Properties predicted by machine learning for possibly hypothetical materials (not simulated directly):

ML-r2SCAN+rVV10 gives a film of HfS$_{2}$(0001) on ZrTe$_{2}$(0001) a closest atomic contact across the interface of 3.63 Å.
ML-r2SCAN+rVV10 gives BaLaNiSn4Pt4 [P-6m2] a ratio of bulk modulus to shear modulus of 3.33.